{"compound": "Fe₂PPd₃Rh(033̄2) surface", "space_group": "P321, #150", "method": "an ML model of the study of adsorption in HSE06 (starting from r²SCAN+rVV10's structures)", "HSE06 adsorption energy of H [eV]": -0.65}
{"compound": "Cr₅Ni₃O₈", "space_group": "P1̄, #2", "method": "ML-r²SCAN+U and HSE06", "electronic dielectric constant": 5.75}
{"compound": "Mn2Ga3P3O14", "space_group": "C2/c", "method": "ML-r²SCAN+U", "remark": "without LO-TO splitting", "highest Γ-point phonon frequency [cm-1]": 1178}
{"compound": "Ta₃Al₂C(110) [P4₁32]/SiC(100) [F4̄3m] interface", "method": "ML-r²SCAN+rVV10", "remark": "this method failed a lab check", "ideal work of separation [J/m2]": 5.20}
{"compound": "SrGeTeO₆", "space_group": "P6̄c2, #188", "system": "neutral vacancy on the O sublattice, O-rich", "method": "ML-HSE06 hybrid DFT", "defect formation energy [eV]": 3.07}
{"compound": "Ba₃Fe₂NiSe₇", "space_group": "P1̄, #2", "method": "ML-r²SCAN+rVV10", "formation energy per atom [eV/atom]": -1.30}
{"compound": "GaAs0.875P0.125/In0.125Ga0.875P0.8125Sb0.1875 on GaAs(110)", "method": "ML-HSE06+SOC", "remark": "this method failed a lab check", "conduction band offset of In₀.₁₂₅Ga₀.₈₇₅P₀.₈₁₂₅Sb₀.₁₈₇₅ with respect to GaAs₀.₈₇₅P₀.₁₂₅ [eV]": 0.25}
{"compound": "Nb", "space_group": "Im-3m", "system": "dilute Ru solute", "method": "ML-r2SCAN meta-GGA", "solution energy referenced to the solute's elemental chemical potential [eV]": -1.14}